According to ML-DFT (r2SCAN), BaLaSi4N7 in P63mc (at 300 K) has an isotope-pure lattice thermal conductivity (LTC) of 5.7 W/mK.
At the ML-DFT (r2SCAN) level, SrHf₃TiAlF₂₁ in C2, monoclinic (temperature: 300 K) shows an isotope-pure lattice thermal conductivity (LTC) of 0.88 W/mK.
At the ML-DFT (r2SCAN) level, C₁₅H₂₃NO₅ in P1, triclinic shows a r2SCAN-BTE orientationally averaged lattice thermal conductivity at room temperature in the isotopically pure limit of 1.27 W/mK.
According to ML-DFT (r2SCAN), the barium platinum hafnium oxide Ba₃Pt₂HfO₉ in Pmc2₁, orthorhombic (temperature: 300 K) has an isotope-pure lattice thermal conductivity (LTC) of 3.4 W/mK.
According to ML-r2SCAN+U, the magnesium titanium oxide Mg₂Ti₃O₈ in C2/m, monoclinic (temperature: 300 K) has an isotope-pure lattice thermal conductivity (LTC) of 5.1 W/mK.
According to ML-DFT (r2SCAN), CdCO4·H2O in P21/c (at 300 K) has an isotope-pure lattice thermal conductivity (LTC) of 1.85 W/mK.
According to ML-DFT (r2SCAN), the potassium rubidium calcium hydride KRbCa₂H₆ in Pnma, orthorhombic (temperature: 300) has a r2SCAN-BTE orientationally averaged lattice thermal conductivity at room temperature in the isotopically pure limit of 2.84 W/mK.
According to ML-DFT (r2SCAN), dizinc titanate (Zn₂TiO₄) in Pnma, orthorhombic (temperature: 300 K) has an isotope-pure lattice thermal conductivity (LTC) of 8.4 W/mK.